Properties predicted by machine learning for possibly hypothetical materials.

[ML-DFT-r2SCAN] Cu₁₀Mn₂Fe₃Sn₅O₂₀ (I222): CBM effective mass = 0.68 mₑ
[ML-r2SCAN, without spin-orbit coupling, over all directions] Ca₂PbTiO₆ (C2/m): CBM effective mass = 0.67 mₑ
[ML-r2SCAN+rVV10] Mg₃SnTe₂I₄ (R3̄m): CBM effective mass = 0.41 mₑ
[ML-r2SCAN+rVV10] Mg2As3 (P21/c): CBM effective mass = 0.40 mₑ
[ML-r2SCAN+U] Ni3Fe6TeO15 (R3c): CBM effective mass = 5.7 mₑ
[ML-r2SCAN+rVV10] FrAuPaS₃ (Cmcm): CBM effective mass = 6.4 mₑ
[ML-DFT-r2SCAN] Ba3Ca2Zn4P6 (P2): CBM effective mass = 0.42 mₑ
[ML-DFT-r2SCAN] Ca₂Al(CO₃)F₅ (P2₁/c): CBM effective mass = 0.71 mₑ
[ML-r2SCAN+rVV10] Ag₂AuPSe₄ (P1): CBM effective mass = 0.33 mₑ
[ML-DFT-r2SCAN] Ra₄Zn₃F₁₄ (P6̄2m): CBM effective mass = 0.50 mₑ
[ML-r2SCAN+rVV10] C7H7BrOS (P212121): CBM effective mass = 4.9 mₑ
[ML-r2SCAN+rVV10] As₃P₃H₅SeBr₃ (P1̄): CBM effective mass = 1.12 mₑ
[ML-r2SCAN+rVV10] LaNaS₂ (P2₁/c): CBM effective mass = 0.92 mₑ
[ML-r2SCAN+rVV10] N14H13PS (P21): CBM effective mass = 4.8 mₑ
[ML-r2SCAN+rVV10] C₄H₁₆Cd₂O₁₅Se (C2/c): CBM effective mass = 1.00 mₑ
[ML-DFT-r2SCAN] CuZnPdO₄ (Imma): CBM effective mass = 0.76 mₑ
[ML-r2SCAN+rVV10] Sb₆H₉ClP₂O₂ (P1̄): CBM effective mass = 0.67 mₑ
[ML-r2SCAN, without spin-orbit coupling, over all directions] Li₂AgVO₄ (Pmn2₁): CBM effective mass = 4.5 mₑ
[ML-r2SCAN+U] CuCr₂PaO₈ (I4̄m2): CBM effective mass = 2.57 mₑ
[ML-DFT-r2SCAN] Sr(AsF₆)F (P1̄): CBM effective mass = 0.97 mₑ
[ML-HSE06 with spin-orbit coupling where it matters, over all directions] RbIn₄P₂N₇ (P3₁): CBM effective mass = 0.40 mₑ
[ML-r2SCAN+U] CuPd₃O₄ (Pmna): CBM effective mass = 2.17 mₑ
[ML-r2SCAN+rVV10] Ag₂HgSeCl₂ (Cmc2₁): CBM effective mass = 0.33 mₑ
[ML-DFT-r2SCAN] K₂Ca₄UIO₁₂ (P1̄): CBM effective mass = 23.2 mₑ
[ML-DFT-r2SCAN] CsNaCd₃O₄ (Cm): CBM effective mass = 0.262 mₑ
[ML-r2SCAN+U] chiolite-type Na₅Cr₃F₁₄: CBM effective mass = 9.3 mₑ
[ML-r2SCAN+rVV10, without spin-orbit coupling, over all directions] Cs₃Hg₃BAsP₄ (Cc): CBM effective mass = 0.81 mₑ
[ML-r2SCAN, without spin-orbit coupling, over all directions] ordered BeGe₀.₅Si₀.₅N₂ (Pc): CBM effective mass = 0.51 mₑ
[ML-r2SCAN+rVV10] Cs₅CuSb₂I₁₂ (P6₃/mmc): CBM effective mass = 0.44 mₑ
[ML-DFT-r2SCAN] Hg₃AsS₄Cl (P6₃mc): CBM effective mass = 0.36 mₑ
[ML-r2SCAN+rVV10, without spin-orbit coupling, over all directions] Mg₂ZnTe₃ (Cmc2₁): CBM effective mass = 0.187 mₑ
[ML-r2SCAN+rVV10] Mg8Sb5Br (I-4): CBM effective mass = 0.272 mₑ